Surrogate-model predictions

formula	space group	system	theory	result
ordered Hf0.5Zr0.5O2	Pc	Na-Si pair (Na_i–Si_Hf), ordered alloy	ML-HSE06	pairing energy (Si_Hf× + Na_i• → (Si_Hf–Na_i)•, > 0 is attractive) 0.82 eV
3C-carborundum	F-43m	Si-vacancy-assisted migration of Si-site Bi, +2 charge state	ML-HSE06	migration barrier 7.1 eV